Machine-learning estimates, not calculations

- Ag(111) on SrF2(111) (fluorite structure): ML-estimated r2SCAN+rVV10 (remark: this method failed a lab check: a work of adhesion's change between two substrates) ideal work of separation (W_sep) 0.4 J m-2
- dititanium carbide (100) on a NaRhO2 (10-14) substrate: ML-estimated r2SCAN+rVV10 (remark: this method failed a lab check: work of separation) separation work 4.1 J m-2
- LaZn (110) on a silver copper sulfide (110) substrate: ML-estimated r2SCAN+rVV10 (remark: this method failed a lab check: work of separation) separation work 2.2 J m-2
- P4/mmm Ba2Nb5O9(001) on P63/mmc MnTe(0001): ML-estimated r2SCAN+rVV10 (remark: this method failed a lab check: work of separation) separation work 0.8 J m-2
- aluminum (110) on a Nb3Te (100) substrate: ML-estimated r2SCAN+rVV10 separation work 3.2 J m-2
- palladium ditelluride (0001) on a tin telluride (111) substrate: ML-estimated r2SCAN+rVV10 (remark: this method failed a lab check: work of separation) separation work 0.4 J m-2
- Mo2GaC (0001) on a strontium nitride iodide (10-14) substrate: ML-estimated r2SCAN+rVV10 (remark: this method failed a lab check: work of separation) separation work 1.4 J m-2
- Pt3Ge (112) on a hafnium (0001) substrate: ML-estimated r2SCAN+rVV10 separation work 5.3 J m-2
- tin (110) on a Hf3Te2 (001) substrate: ML-estimated r2SCAN+rVV10 separation work 0.4 J m-2
- tantalum triselenide (001) on a zinc selenide (110) substrate: ML-estimated r2SCAN+rVV10 (remark: this method failed a lab check: work of separation) separation work 0.3 J m-2
- Nb4N5 (001) on a MgAg (100) substrate: ML-estimated r2SCAN+rVV10 separation work 1.8 J m-2
- Pm-3m YB6(110) on Pm-3m ScPt(110): ML-estimated r2SCAN+rVV10 separation work 3.2 J m-2
- Co(0001) on C-ended WC(0001) (tungsten carbide structure): ML-estimated r2SCAN+rVV10 (remark: this method has passed no lab check, and failed one on pairs that react) ideal work of separation (W_sep) 6.3 J m-2
- Ta2AlC (0001) on an ErMg (100) substrate: ML-estimated r2SCAN+rVV10 separation work 3.3 J m-2
- magnesium telluride (10-10) on a lithium arsenide (10-10) substrate: ML-estimated r2SCAN+rVV10 separation work 0.7 J m-2
- lead (111) on molybdenum trioxide (100): ML-estimated r2SCAN+rVV10 (remark: this method failed a lab check: a work of adhesion's change between two substrates) ideal work of separation (W_sep) 0.7 J m-2